Machine-learning estimates (not calculations)

[ML-r2SCAN] orthorhombic NbReB (Pmma, #51): ε_2^inter(1 eV) = 22.6
[ML-r2SCAN+U shifted to the HSE06 gap] tetragonal MnHfSiO₆ (P4₂nm, #102): n(E ⊥ c) at 589 nm = 2.32
[ML-r2SCAN] monoclinic SrMgLaSbO₆ (Pc, #7), T = 300 K: median phonon lifetime (heat-carrying modes) = 15.7 ps
[ML-r2SCAN] monoclinic Ca₂HfTiAs₄ (P2/m, #10): universal anisotropic index = 0.68